Estimates only: a machine-learned model predicted what each named method would give, and no value below is a calculation or measurement. Some random noise has been added.

When a single Ru atom replacing Hf next to H occupying one O site in HfO2 (Pca21) is treated with surrogate HSE06, the pair binding energy (neutral charge states, negative if unbound) is about 1.14 eV.
Based on surrogate r2SCAN, the work of adhesion (energy per area to part the interface into relaxed surfaces, leaving the impurity where the energy is lower) for an overlayer of Pd(111) on WC-ended ζ-Fe2N-type W2C(110) with S at an areal density of 5.0 nm^-2 at the buried interface (remark: not checked against measurements) is estimated at 1.6 J/m².
We report the surrogate HSE06 vacancy-dopant cluster binding energy (amount by which the neutral cluster lies below all its isolated neutral parts) for a vacancy whose nearest neighbours include one Se and three P in Ge as 6.5 eV.
Modelling O at an interstitial site at the buried interface of TaB2-covered SiGe(110) (remark: an idealized interface) with surrogate r2SCAN, one finds that the interfacial segregation energy is -1.3 eV.
At the surrogate r2SCAN level, the work of adhesion (energy per area to part the interface into relaxed surfaces, leaving the impurity where the energy is lower) for Au(001) on Al-ended 211 MAX-type Nb2AlC(0001) with O at a dose of 1.2e15 cm^-2 between them (remark: not checked against measurements) is about 0.39 J/m2.
Modelling the nearest-neighbour pair of interstitial Au and the Se_Ge substitutional defect in SiGe with surrogate HSE06, one finds that the pair binding energy (energy of the isolated neutral defects minus that of the neutral pair) is about 1.01 eV.
With the surrogate HSE06 functional, the pair stabilization energy (energy saved by combining two neutral defects into a neutral complex) for one C atom in place of a host O atom directly beside the Be-on-Ti substitution in TiO2 (P42/mnm) works out to about 3.7 eV.
Density functional theory with surrogate HSE06 puts the binding energy of the added interstitial for a single Co interstitial held at a cluster of four Ga substituted next to a vacancy in germanium (remark: all defects neutral) at about 2.03 eV.
Applied to the defect in silicon made by adding the Cr interstitial to a vacancy whose nearest neighbours include two Al, surrogate HSE06 gives the attachment energy (one extra neutral interstitial joining a neutral cluster, positive if bound) as 2.4 eV.
Here the association energy (energy released on pairing, with all species neutral) for the O_Si substitutional defect directly beside an extra vanadium atom between lattice sites in Si is given by surrogate HSE06 as 2.56 eV.
The entry for the Cu(111)/Hf-ended HfB2(0001) (aluminium diboride structure) interface after the addition of Cl at a coverage of 0.46 ML (remark: not checked against measurements) records the surrogate r2SCAN relaxed adhesion energy (work per area to split the interface, minimized over which surface keeps the impurity) as 0.0 J/m².
The value we adopt for the surrogate r2SCAN+rVV10 separation energy per unit area (after relaxation, impurity kept on the side that minimizes the energy) of Tl(0001)/rock salt-type ZrC(001) with 0.50 ML of Al between film and substrate (remark: this method has passed no lab check, and failed one on pairs that react) is about 1.4 J/m2.
Surrogate r2SCAN puts the bulk-to-interface transfer energy (dopant energy at the best interface site minus that in the semiconductor) for substitutional In on the Si site where Cr3Si (A15) meets Si(110) (remark: an idealized interface) at -1.5 eV.
For the relaxed separation work for the Bi(0001)/GaN(10-10) (wurtzite structure) interface with 9.1 F atoms per square nanometre (remark: this method failed its lab check), the surrogate r2SCAN+rVV10 value is 1.00 J/m2.
